Estimates, from a fitted model

# ML-estimated fundamental band gap [eV]; ML-estimated bulk modulus [GPa]; ML-estimated high-frequency dielectric constant; ML-estimated highest zone-centre phonon frequency [cm⁻¹]; ML-estimated energy of formation [eV/atom]
K4Ta6O17 | 3.8, 140, 4.0, 918, -2.9
CuSc(PSe3)2 | 1.5, 33, 7.6, 503, -0.64
Ca3SnS4 | 2.3, 58, 6.7, 263, -1.9
BiI0.61Br0.39 | 0.15, 19, 10, 138, -0.38
Ba3ZrBi2S8 | 1.2, 51, 9, 354, -1.5
Li0.1Na0.9SbSe2 | 1.3, 25, 9, 242, -0.66
CaMn2As1.7P0.3 | 0.9, 53, 9, 289, -0.8
Ga0.75B0.25N | 4.0, 220, 4.9, 934, -0.78
K4Al3SbTe6Se2 | 1.5, 18, 5.7, 380, -0.9
Na2SiCdSe4 | 2.7, 31, 5.2, 428, -0.9
W0.75Mo0.25O3 | 2.6, 90, 5.5, 1040, -2.1
K0.8Cs0.2YTe2O6 | 3.7, 35, 3.5, 788, -2.1
Tl4EuSe3 | 0.9, 32, 12, 136, -0.8
CuSnIrSe4 | 0.65, 71, 13, 244, -0.44
Cs0.3Li0.7H | 4.7, 16, 3.1, 919, -0.38
CuSe6Ta2 | 0.64, 45, 15, 265, -0.72
Zn2Si | 0.9, 77, 16, 263, -0.06
Sr3CuPdO6 | 1.5, 120, 4.7, 602, -2.1
Cs2ZnO2 | 3.8, 36, 3.3, 572, -1.6
Co2PtZrO6 | 2.0, 200, 5.6, 693, -1.9
SnSe0.8S0.2 | 0.9, 35, 16, 230, -0.47
Na2SiHgS4 [I-42m] | 2.8, 35, 4.6, 548, -0.9
Dy1.99Eu0.01O2Se | 3.5, 120, 5.0, 449, -3.5
K2RbGeSe4 | 2.4, 16, 4.0, 301, -1.1